{"formula": "SnAuHgTe3", "sg": "Cmcm", "xc": "ML-r2SCAN+rVV10", "predicted Eg (with SOC) [eV]": 0.00}
{"formula": "Sr2GeS3", "sg": "Pnma", "xc": "ML-HSE06", "predicted Eg (with SOC) [eV]": 2.34}
{"formula": "C16H12Cl2MgN4O2", "sg": "P-1", "xc": "ML-HSE06", "predicted Eg (with SOC) [eV]": 3.73}
{"formula": "ScP", "sg": "Fm-3m", "xc": "ML-r²SCAN", "predicted Eg (with SOC) [eV]": 0.00}
{"formula": "SnMg2GeN4", "sg": "Pmn2_1", "xc": "ML-r2SCANh", "predicted Eg (with SOC) [eV]": 2.69}
{"formula": "AlLa2Si3", "sg": "P6/mmm", "xc": "ML-r²SCAN", "predicted Eg (with SOC) [eV]": 0.00}
{"formula": "La8Sb3Te4Se", "sg": "R-3m", "xc": "ML-r2SCAN+rVV10", "predicted Eg (with SOC) [eV]": 0.00}
{"formula": "In7Au4Ba3", "sg": "C2/m", "xc": "ML-r²SCAN", "predicted Eg (with SOC) [eV]": 0.00}
{"formula": "Na2ZrO6H6", "sg": "R-3", "xc": "ML-r2SCAN+rVV10", "predicted Eg (with SOC) [eV]": 5.51}
{"formula": "AgInF4", "sg": "Cmmm", "xc": "ML-HSE06", "predicted Eg (with SOC) [eV]": 2.82}
{"formula": "GaBe2PN4", "sg": "Pc", "xc": "ML-HSE06", "predicted Eg (with SOC) [eV]": 6.14}
{"formula": "ThNaLiTe3", "sg": "R3m", "xc": "ML-r2SCAN+rVV10", "predicted Eg (with SOC) [eV]": 1.60}